Im-3m K(110) on Pmn21 Ag3PSe4(110) by ML-r2SCAN+rVV10 with HSE06 band edges (remark: this method failed a lab check) => n-type barrier height 0.08 eV
RaSiV2O8 [P-3m1], neutral V vacancy, V-rich by ML-DFT-r2SCAN => ΔEf 12.53 eV